Estimated by a model fitted to DFT

formula  theory  remark  W_sep [J/m^2]
R32 Ni3Se2(10-11)/Cmce Ba5Sb4(100) interface  surrogate r²SCAN+rVV10  this method failed a lab check: work of separation  1.07
I4/mmm HfH2(101)/P6_3/mcm Ti5Si3(10-11) interface  surrogate r²SCAN+rVV10  -  2.91
Pm-3m MgPd(100)/I-42d AgAlTe2(110) interface  surrogate r²SCAN+rVV10  this method failed a lab check: work of separation  1.74
Fm-3m PtIn2(110) on Fm-3m NiSi2(110)  surrogate r²SCAN+rVV10  -  2.01
Fd-3m Si(110)/I4_1/amd ScVO4(101) interface  surrogate r²SCAN+rVV10  -  0.97
P-3m1 TiS2(0001)/R-3 CrGeTe3(0001) interface  surrogate r²SCAN+rVV10  -  0.31
Fm-3m Ir(111)/I222 Ag2BaSnSe4(001) interface  surrogate r²SCAN+rVV10  this method failed a lab check: work of separation  1.84
Cmcm YGe3(021)/F-43m BeTe(110) interface  surrogate r²SCAN+rVV10  this method failed a lab check: work of separation  0.84